ML estimates for possibly hypothetical materials:

formula & symmetry & theory & result \\
\hline
Sr3W(BS3)3 & R-3 & ML-r2SCAN+U & estimated V(∂Eg^dir/∂V) 0.99 eV \\
Sr5YCu6 & #71 & ML-r²SCAN & abs. cross section per particle volume (small sphere in water, 400–700 nm) 28.3 μm²/μm³ \\